ML-r²SCAN predicts that Ga₂AgAsP₂ [Cmc2₁, #36] has a high-frequency dielectric constant ε∞ (r2SCAN) of 14.
ML-r²SCAN predicts that CaCd2As2P2 [P3] has an ε∞ of 11.
ML-r2SCAN+U and HSE06 gives AlMnYO₅ [Pbam, #55] an ε∞ of 4.5.
ML-r²SCAN gives AcKTe₂ [R3̄m, #166] a high-frequency dielectric constant ε∞ (r2SCAN) of 5.3.
ML-PBE0 predicts that LaPbNaF₆ [I4mm, #107] has an ε∞ of 2.4.
ML-HSE06 predicts that scheelite-type ReKO₄ has an ε∞ of 2.6.
ML-r²SCAN gives Ba2PtAmO6 [C2/m] a high-frequency dielectric constant ε∞ (r2SCAN) of 7.4.
ML-r2SCAN and r2SCAN+rVV10 gives Ga₂ZnSe₃O [P1, #1] an ε∞ of 6.1.
ML-r²SCAN gives Mg4P6N12Te [P1] a high-frequency dielectric constant ε∞ (r2SCAN) of 4.1.
ML-r2SCAN and r2SCAN+rVV10 predicts that In₂BaAs₂ [P2/m, #10] has an ε∞ of 12.
ML-HSE06 gives ZnSmPO [R3̄m, #166] an ε∞ of 7.4.
ML-HSE06, on the structure from r2SCAN predicts that K₃TaP₂B₆O₁₈ [P1̄, #2] has an electronic contribution to the relative permittivity at the HSE06 level of 2.5.